Task: estimate the ML-r2SCAN+rVV10 result for TaP(001) [I41md] on a CsF(100) [Fm-3m] substrate, coincidence cell 2 (remark: this method failed a lab check).
Answer: work of separation per unit area 0.8 J/m2

Task: estimate the ML-r2SCAN+rVV10 result for LaCuO3(11-20) [R-3c] on a Mg(0001) [P63/mmc] substrate (remark: this method failed a lab check).
Answer: work of separation per unit area 5.2 J/m2

Task: estimate the ML-r2SCAN+rVV10 result for tetragonal Al2ScSe4 (space group P4/nnc).
Answer: direction-averaged phonon thermal conductivity of the isotopically pure crystal at 300 K from the Boltzmann transport equation with r2SCAN 3.2 W m⁻¹ K⁻¹

Task: estimate the ML-DFT (r2SCAN) result for rhombohedral Ni(ClO4)2 (nickel(II) perchlorate) (space group R-3).
Answer: estimated band gap Eg 2.9 eV